Calculated results with some random noise added

{"compound": "sinoite (Si2N2O)", "system": "nearest-neighbor V(O)–B(Si) pair", "method": "approximate HSE06", "E_bind (positive if bound) for (B(Si)–V(O))′ formed from B(Si)′ + V(O)^{×} [eV]": 0.01}
{"compound": "GaN", "system": "nearest-neighbor N(i)–S(N) pair", "method": "approximate HSE06", "remark": "the host may rearrange around S_N–N_i(+2)", "E_bind (positive if bound) for (S(N)–N(i))^{••} formed from S(N)^{•} + N(i)^{•} [eV]": -2.46}
{"compound": "zinc-blende GaAs", "space_group": "F-43m", "system": "O on As's site next to Se on As's site", "method": "approximate HSE06", "remark": "the host may rearrange around O_As–Se_As(0); the host may rearrange around O_As(-1)", "E_bind (positive if bound) for Fermi energy at the conduction band edge [eV]": 0.68}
{"compound": "HfZrO4", "space_group": "Pc, #7", "system": "nearest-neighbor W(Hf)–La(Zr) pair, modeled as an ordered alloy", "method": "approximate HSE06", "E_bind (positive if bound) for neutral pair from neutral constituents [eV]": 2.89}
{"compound": "wurtzite AlN", "space_group": "P63mc", "system": "Ca on Al's site next to Hf on Al's site", "method": "approximate HSE06", "E_bind (positive if bound) for Fermi energy at the conduction band edge [eV]": 0.35}
{"compound": "monoclinic HfO2", "system": "nearest-neighbor Mg(Hf)–Mg(Hf) pair", "method": "approximate HSE06", "remark": "the host may rearrange around Mg_Hf–Mg_Hf(0)", "E_bind (positive if bound) for neutral pair from neutral constituents [eV]": 0.74}
{"compound": "MgO", "system": "nearest-neighbor Na(Mg)–N(O) pair", "method": "approximate HSE06", "E_bind (positive if bound) for Fermi energy at mid-gap [eV]": -0.9}
{"compound": "zinc-blende SiGe", "system": "nearest-neighbor F(i)–P(Ge) pair, modeled as an ordered alloy", "method": "approximate HSE06", "remark": "F_i can rearrange into a lower defect", "E_bind (positive if bound) for neutral pair from neutral constituents [eV]": 2.04}
{"compound": "beta-Ga2O3", "space_group": "C2/m", "system": "Cl on O's site next to Mg on Ga's site", "method": "approximate HSE06", "E_bind (positive if bound) for (Cl(O)–Mg(Ga))^{•} formed from Cl(O)^{•} + Mg(Ga)^{×} [eV]": 0.06}
{"compound": "2H-MoS2", "space_group": "P63/mmc, #194", "system": "nearest-neighbor Se(S)–Re(Mo) pair", "method": "approximate HSE06", "remark": "the donor level of Re_Mo is probably too deep", "E_bind (positive if bound) for (Re(Mo)–Se(S))^{•} formed from Re(Mo)^{•} + Se(S)^{×} [eV]": -0.15}
{"compound": "beta-Si3N4", "space_group": "P63/m", "system": "P on Si's site next to interstitial H", "method": "approximate HSE06", "E_bind (positive if bound) for (P(Si)–H(i))′′ formed from P(Si)′ + H(i)′ [eV]": 1.22}
{"compound": "Ge", "system": "nearest-neighbor Sb(Ge)–C(Ge) pair", "method": "approximate HSE06", "E_bind (positive if bound) for Fermi energy at the conduction band edge [eV]": 0.23}
{"compound": "ZrSiO4", "space_group": "I41/amd, #141", "system": "nearest-neighbor P(Si)–La(Zr) pair", "method": "approximate HSE06", "remark": "some electrons of P_Si(-3) may be the host's own", "E_bind (positive if bound) for Fermi level at the host's own trapped electron's level [eV]": 0.29}
{"compound": "cubic diamond (C)", "system": "nearest-neighbor N(C)–N(C) pair", "method": "approximate HSE06", "E_bind (positive if bound) for Fermi energy at the conduction band edge [eV]": 2.31}
{"compound": "4H-SiC", "system": "nearest-neighbor Mg(Si)–Cl(C) pair", "method": "approximate HSE06", "E_bind (positive if bound) for (Cl(C)–Mg(Si))′ formed from Cl(C)^{•} + Mg(Si)′′ [eV]": 2.68}
{"compound": "alpha-quartz SiO2", "system": "nearest-neighbor V(O)–V(O) pair", "method": "approximate HSE06", "E_bind (positive if bound) for Fermi energy at mid-gap [eV]": 0.28}
{"compound": "InP", "system": "nearest-neighbor Si(In)–Be(In) pair", "method": "approximate HSE06", "E_bind (positive if bound) for neutral pair from neutral constituents [eV]": 1.48}
{"compound": "monoclinic ZrO2", "system": "nearest-neighbor V(O)–Ga(Zr) pair", "method": "approximate HSE06", "E_bind (positive if bound) for neutral pair from neutral constituents [eV]": 4.37}
{"compound": "HfSiO4", "space_group": "I41/amd, #141", "system": "nearest-neighbor Si(Hf)–F(O) pair", "method": "approximate HSE06", "E_bind (positive if bound) for (F(O)–Si(Hf))′ formed from F(O)^{•} + Si(Hf)′′ [eV]": 1.69}
{"compound": "rutile GeO2", "space_group": "P42/mnm", "system": "As on Ge's site next to Ga on Ge's site", "method": "approximate HSE06", "E_bind (positive if bound) for Fermi energy at the valence band edge [eV]": 0.51}
{"compound": "ZnO", "system": "nearest-neighbor N(O)–N(O) pair", "method": "approximate HSE06", "E_bind (positive if bound) for Fermi energy at mid-gap [eV]": 1.92}
{"compound": "c-BAs", "system": "nearest-neighbor H(i)–V(B) pair", "method": "approximate HSE06", "E_bind (positive if bound) for (V(B)–H(i))′′ formed from V(B)′ + H(i)′ [eV]": 2.7}
{"compound": "corundum (Al2O3)", "system": "nearest-neighbor V(O)–C(Al) pair", "method": "approximate HSE06", "remark": "C_Al–v_O can rearrange into a lower defect", "E_bind (positive if bound) for (C(Al)–V(O))^{•} formed from C(Al)^{•} + V(O)^{×} [eV]": 1.62}
{"compound": "diamond cubic Si", "space_group": "Fd-3m", "system": "interstitial H next to interstitial H", "method": "approximate HSE06", "E_bind (positive if bound) for neutral pair from neutral constituents [eV]": 2.34}